Neural-network predictions (not first-principles results).

Calculations on monoclinic Y₄PtAu (space group C2/c, no. 15) with ML-r2SCAN meta-GGA yield an estimated electronic band gap of 0.0 eV.

With ML-r²SCAN with HSE06 band edges, we obtain for a Mo₂B/Ga₂AsP(110) Schottky contact (remark: this method failed a lab check) a Schottky barrier height for electrons of 0.9 eV.

With ML-r2SCAN meta-GGA, we obtain for a-Si-Al-La-O (cation ratio Si:Al:La = 40:35:25) (remark: a learned potential made the glass) an estimated band gap (tail states included) of 4.4 eV.

With ML-r2SCAN meta-GGA, we obtain for Li in the Ag matrix (T = 750 K) a ΔG_seg at grain boundaries of -0.1 eV.

Calculations on a (331)-oriented surface of cubic In₇AlSb₈ (space group F4̄3m, no. 216) with ML-r2SCAN meta-GGA yield an E_vac − E_VBM of 4.7 eV.

With ML-r²SCAN+rVV10, we obtain for trigonal Ta₂C(0001) on rhombohedral TlBiTe₂(0001) (remark: this method failed a lab check) a work of interfacial separation of 2.0 J m⁻².

Calculations on monoclinic As₆CuO₈(SO₄)₂ (space group C2, no. 5) with ML-r²SCAN+U yield a CBM effective mass of 18 m0.

Calculations on the a-HfSiO₄–crystalline WZrC₂ interface, interfacial oxygen 4.5 nm⁻² with ML-r2SCAN meta-GGA (remark: a learned potential made the glass; this method failed a lab check) yield an effective work function of 4.2 eV.

With ML-r2SCAN meta-GGA, we obtain for a (310)-oriented surface of cubic Mo₃Al (space group Pm3̄n, no. 223) a surface energy σ of 3.1 J m⁻².

With ML-r2SCAN meta-GGA, we obtain for Mg4BeCdSb4 (space group C222) a K_0 of 47 GPa.

With ML-r2SCAN meta-GGA, we obtain for a neutral Se vacancy defect in triclinic Y₃Sc₃In₂Se₆O₆ (space group P1̄, no. 2) (Se-rich chemical potentials) a formation enthalpy of 2.0 eV.

With ML-HSE06 hybrid DFT, we obtain for rhombohedral Li₂YCrSiNi (space group R3̄m, no. 166) an estimated electronic band gap of 0.0 eV.

Calculations on a (210)-oriented surface of orthorhombic MgGe (space group Pnma, no. 62) with ML-RPBE yield a DFT-RPBE adsorption energy E_ads of C of 3.5 eV.

With ML-r²SCAN+rVV10, we obtain for amorphous Y-doped ZrO₂ (15 cation % Y) (remark: a learned potential made the glass) a density of 5.5 g/cm3.

Calculations on TiRu2P3 (space group P21/m) with ML-r²SCAN+rVV10 yield a shear modulus of 103 GPa.

Calculations on an O interstitial in thortveitite-type In₂Si₂O₇ with ML-r²SCAN with HSE06 band edges (remark: further charges may be stable) yield a (+/0) charge transition level above the VBM of 1.5 eV.

Calculations on a (21̄1̄1)-oriented surface of trigonal CdSb₂O₆ (space group P3̄1m, no. 162) with an ML model of the study of adsorption in HSE06 (starting from r²SCAN+rVV10's structures) yield a HSE06 adsorption energy of O of 3.6 eV.

With ML-HSE06 + spin-orbit coupling, we obtain for the interface of AlAs with AlAs₀.₁₂₅P₀.₈₇₅ on a (001) InP substrate (remark: this method failed a lab check) a ΔE_c (AlAs₀.₁₂₅P₀.₈₇₅ relative to AlAs) of -0.3 eV.

Calculations on a (010)-oriented surface of triclinic Tl₁₂H₁₀Eu₂O₁₆ (space group P1̄, no. 2) with ML-r²SCAN+rVV10 yield a surface energy σ of 0.3 J m⁻².

With ML-DD-RSH-CAM, we obtain for Ta on Hf's site in HfSnO4 (space group P-1) (remark: further charges may be stable) a (+/0) charge transition level above the VBM of 5.3 eV.

With ML-r²SCAN with hybrid band edges, we obtain for amorphous Y0.6La0.4O1.5 on InP (remark: a learned potential made the glass; this method failed a lab check) a ΔE_c (Y₀.₆La₀.₄O₁.₅ relative to InP) of 2.4 eV.

Calculations on cubic La₃Ga₅O₁₂ (space group Ia3̄d, no. 230) with ML-r²SCAN, averaged at 300 K, over all directions yield an avg. m_h* of 5 m0.

With ML-r²SCAN+rVV10, we obtain for Sr2Sn2Se5 (space group P21/c) an effective mass of a hole (m*_h) of 1.2 m0.

Calculations on the interface of GaAs₀.₁₂₅P₀.₈₇₅ with GaAs₀.₂₅P₀.₇₅ on a (001) GaAs substrate with ML-HSE06 + spin-orbit coupling (remark: this method failed a lab check) yield a ΔE_v (GaAs₀.₁₂₅P₀.₈₇₅ relative to GaAs₀.₂₅P₀.₇₅) of 0.0 eV.